NbWGa4 in F-43m was studied in ML-r2SCAN, where its unscreened plasma frequency equals 4.0 eV.

Within ML-HSE06, TlScO2F2 in P21/m is found to have a predicted E_gap of 3.0 eV.

Within ML-HSE06, the Cu vacancy (V_Cu) in Cu2Rb2Se3S in C2 (remark: further charges may be stable) is found to have a (-/0) defect level above the top of the valence band of 0.5 eV.

The (110) facet of BaMnAlGaSe6 in Cmc21 was studied in ML-r2SCAN, where its work function equals 5.4 eV.

Within ML-r2SCAN, the (30-32) facet of Ti2In in P-62m is found to have a surface energy of 1.6 J/m2.

Within ML-r2SCAN+rVV10 with HSE06 band edges, R-3 Mo3Te4(01-12) on I4/mcm Ba3SiO5(001) (remark: this method failed a lab check) is found to have an n-type Schottky barrier height of 3.7 eV.

Within ML-r2SCAN+rVV10, the Mo-terminated SrMoO3(001)–Pb(111) interface (remark: this method failed a lab check) is found to have a work of separation of 1.0 J/m2.

Within ML-HSE06, Sr3Mo2O7 in Immm is found to have a predicted E_gap of 0.2 eV.